Crystal, Symmetry, Case, Theory, Migration energy barrier [eV]
monoclinic LiAg3P2PdS8, Cc, "P vacancy migration, ion charge: 1, path: the easiest", ML-r²SCAN on a learned potential's paths, 1.11